Compound & Method & Remark & Electron barrier [eV] \\
\hline
interface between HfPd3 and Si (110), with Pd segregated at the interface & ML-r²SCAN with HSE06 band edges & this method failed a lab check & 0.62 \\